Surrogate-model predictions

With ML-predicted r2SCAN+rVV10, we obtain for the ZrIr3(100) [Pm-3m]/Sr2Nb2O7(010) [Cmc2_1] interface (remark: this method failed a lab check: work of separation) a work of separation of 1.55 J/m². Calculations on the RhSi(100) [P2_13]/PtIn2(110) [Fm-3m] interface with ML-predicted r2SCAN+rVV10 yield a work of separation of 2.15 J/m².